Learned estimates of DFT results for materials that may not exist (not simulated directly).

When F₄Mo (space group Fdd2) is calculated with ML-HSE06, the electronic contribution to the dielectric constant is 2.54. When Ge₀.₂₂P₀.₂Te₀.₂₈Se₀.₃ glass is calculated with ML-r2SCAN (remark: a learned potential made the glass), the low-frequency dielectric constant is 15.2. We ran ML-r2SCAN on a CoRe gate on ZrO₂ (remark: a learned potential made the glass) and found that its rigid work of separation is 2.60 J/m². We ran ML-HSE06 on the point defect F_{O} in BO₄P (space group I4̄) (remark: further charges may be stable) and found that its transition level ε(+1/0) measured from the VBM is 5.38 eV. When Cd₂OS (space group P3m1) is calculated with ML-HSE06, the electronic contribution to the dielectric constant is 5.22. When AlBO₇PSiTi (space group P1) is calculated with ML-r²SCAN+U, the ΔHf is -2.70 eV/atom. When Ge₃₀Ni₅Sc₆Zr₄ (space group P6mm) is calculated with ML-r2SCAN, the estimated energy band gap is 0.00 eV. We ran ML-G0W0 with spin-orbit coupling on SiB5As3SeS4 (space group C2/m) and found that its estimated energy band gap is 2.09 eV. We ran ML-r2SCAN on Be₃Cu₂Ni (space group P3̄m1) and found that its estimated energy band gap is 0.00 eV. We ran ML-r²SCAN with HSE06 band edges on the point defect V_{Cl} in AsCl₆Rb (space group Cmcm) (remark: further charges may be stable) and found that its acceptor ionization energy (0/-1) is 1.85 eV. When Al₄Mo₂O₁₅Sc₄ (space group P3̄c1) is calculated with ML-G0W0 with spin-orbit coupling, the estimated energy band gap is 3.62 eV. When Sn (100)/B-type pentoxide-structured Ta₂O₅ (111) is calculated with ML-r²SCAN+rVV10 with HSE06 band edges, the electron Schottky barrier is 0.98 eV.